## AgNbO3/KNbO3 on KTa0.75Nb0.25O3(001)
an ML model of a dielectric-dependent hybrid + SOC results
remark: this method failed a lab check
ΔEc (KNbO3 relative to AgNbO3): 0.0 eV

## PbSnO3/KNbO3 heterojunction, pseudomorphic on SrZr0.75Hf0.25O3(001)
an ML model of a dielectric-dependent hybrid + SOC results
remark: this method failed a lab check
ΔEc (KNbO3 relative to PbSnO3): -0.5 eV

## SrZrO3/PbHfO3 heterojunction, pseudomorphic on Sr0.5Pb0.5ZrO3(001)
an ML model of a dielectric-dependent hybrid + SOC results
remark: this method failed a lab check
ΔEc (PbHfO3 relative to SrZrO3): -1.3 eV

## β-Al1.25In0.25Ga0.5O3/β-AlIn0.25Ga0.75O3 heterojunction, pseudomorphic on β-Al0.25Ga1.75O3(001)
an ML model of a dielectric-dependent hybrid + SOC results
remark: this method failed a lab check
ΔEc (β-AlIn0.25Ga0.75O3 relative to β-Al1.25In0.25Ga0.5O3): -0.1 eV

## β-Al0.5In0.25Ga1.25O3/β-AlIn0.25Ga0.75O3 on β-AlIn0.5Ga0.5O3(001)
an ML model of a dielectric-dependent hybrid + SOC results
remark: this method failed a lab check
ΔEc (β-AlIn0.25Ga0.75O3 relative to β-Al0.5In0.25Ga1.25O3): 0.3 eV

## β-AlGaO3/β-Al0.25In0.25Ga1.5O3 on β-Al1.25Ga0.75O3(001)
an ML model of a dielectric-dependent hybrid + SOC results
remark: this method failed a lab check
ΔEc (β-Al0.25In0.25Ga1.5O3 relative to β-AlGaO3): -1.1 eV

## SrZrO3/YGaO3 on NdScO3(001)
an ML model of a dielectric-dependent hybrid + SOC results
remark: this method failed a lab check
ΔEc (YGaO3 relative to SrZrO3): 0.1 eV

## Sr0.5Ca0.5HfO3/Ba0.5Sr0.5Hf0.25Ti0.75O3 heterojunction, pseudomorphic on SrSnO3(001)
an ML model of a dielectric-dependent hybrid + SOC results
remark: this method failed a lab check
ΔEc (Ba0.5Sr0.5Hf0.25Ti0.75O3 relative to Sr0.5Ca0.5HfO3): -2.4 eV

## Y0.5Bi0.5ScO3/LaAlO3 heterojunction, pseudomorphic on SrSnO3(001)
an ML model of a dielectric-dependent hybrid + SOC results
remark: this method failed a lab check
ΔEc (LaAlO3 relative to Y0.5Bi0.5ScO3): 0.3 eV

## β-(Al0.75Ga0.25)2O3/β-AlGaO3 heterojunction, pseudomorphic on β-Ga2O3(001)
an ML model of a dielectric-dependent hybrid + SOC results
remark: this method failed a lab check
ΔEc (β-AlGaO3 relative to β-Al1.5Ga0.5O3): -0.4 eV

## CaSnO3/Ba0.5Pb0.5ZrO3 heterojunction, pseudomorphic on LaScO3(001)
an ML model of a dielectric-dependent hybrid + SOC results
remark: this method failed a lab check
ΔEc (Ba0.5Pb0.5ZrO3 relative to CaSnO3): 0.8 eV

## β-Ga2O3/β-(Al0.625Ga0.375)2O3 heterojunction, pseudomorphic on β-Ga2O3(001)
an ML model of a dielectric-dependent hybrid + SOC results
remark: this method failed a lab check
ΔEc (β-Al1.25Ga0.75O3 relative to β-Ga2O3): 1.1 eV

## β-Al0.25Ga1.75O3/β-Ga2O3 on β-AlGaO3(010)
an ML model of a dielectric-dependent hybrid + SOC results
remark: this method failed a lab check
ΔEc (β-Ga2O3 relative to β-Al0.25Ga1.75O3): -0.3 eV

## LaAl0.75Sc0.25O3/AgNb0.25Sb0.75O3 on SrSnO3(001)
an ML model of a dielectric-dependent hybrid + SOC results
remark: this method failed a lab check
ΔEc (AgNb0.25Sb0.75O3 relative to LaAl0.75Sc0.25O3): -3.3 eV

## β-Al1.25In0.5Ga0.25O3/β-(In0.25Ga0.75)2O3 heterojunction, pseudomorphic on β-Al0.75In0.5Ga0.75O3(−201)
an ML model of a dielectric-dependent hybrid + SOC results
remark: this method failed a lab check
ΔEc (β-In0.5Ga1.5O3 relative to β-Al1.25In0.5Ga0.25O3): -0.7 eV

## NaTa0.75Sb0.25O3/KNb0.5Sb0.5O3 heterojunction, pseudomorphic on Ba0.5Pb0.5Hf0.25Sn0.75O3(001)
an ML model of a dielectric-dependent hybrid + SOC results
remark: this method failed a lab check
ΔEc (KNb0.5Sb0.5O3 relative to NaTa0.75Sb0.25O3): -0.1 eV

## β-(In0.125Ga0.875)2O3/β-(Al0.75Ga0.25)2O3 heterojunction, pseudomorphic on β-Al1.5Ga0.5O3(−201)
an ML model of a dielectric-dependent hybrid + SOC results
remark: this method failed a lab check
ΔEc (β-Al1.5Ga0.5O3 relative to β-In0.25Ga1.75O3): 1.5 eV

## β-AlIn0.25Ga0.75O3/β-Al0.25In0.25Ga1.5O3 heterojunction, pseudomorphic on β-Al0.25Ga1.75O3(001)
an ML model of a dielectric-dependent hybrid + SOC results
remark: this method failed a lab check
ΔEc (β-Al0.25In0.25Ga1.5O3 relative to β-AlIn0.25Ga0.75O3): -0.5 eV

## KTaO3/CaZrO3 heterojunction, pseudomorphic on NdGaO3(001)
an ML model of a dielectric-dependent hybrid + SOC results
remark: this method failed a lab check
ΔEc (CaZrO3 relative to KTaO3): 2.3 eV

## K0.5Na0.5NbO3/LaGaO3 on Ba0.5Sr0.5Zr0.5Ti0.5O3(001)
an ML model of a dielectric-dependent hybrid + SOC results
remark: this method failed a lab check
ΔEc (LaGaO3 relative to K0.5Na0.5NbO3): 2.3 eV

## PbHf0.5Ge0.5O3/SrHfO3 on NdGaO3(001)
an ML model of a dielectric-dependent hybrid + SOC results
remark: this method failed a lab check
ΔEc (SrHfO3 relative to PbHf0.5Ge0.5O3): 2.0 eV

## La0.5Bi0.5Ga0.5Sc0.5O3/PbSn0.5Ti0.5O3 heterojunction, pseudomorphic on NdGaO3(001)
an ML model of a dielectric-dependent hybrid + SOC results
remark: this method failed a lab check
ΔEc (PbSn0.5Ti0.5O3 relative to La0.5Bi0.5Ga0.5Sc0.5O3): -0.6 eV

## β-Ga2O3/β-Al0.25Ga1.75O3 on β-Al1.5In0.5O3(001)
an ML model of a dielectric-dependent hybrid + SOC results
remark: this method failed a lab check
ΔEc (β-Al0.25Ga1.75O3 relative to β-Ga2O3): 0.2 eV

## β-Al0.5In0.25Ga1.25O3/β-AlIn0.25Ga0.75O3 heterojunction, pseudomorphic on β-Ga1.5In0.5O3(001)
an ML model of a dielectric-dependent hybrid + SOC results
remark: this method failed a lab check
ΔEc (β-AlIn0.25Ga0.75O3 relative to β-Al0.5In0.25Ga1.25O3): 0.3 eV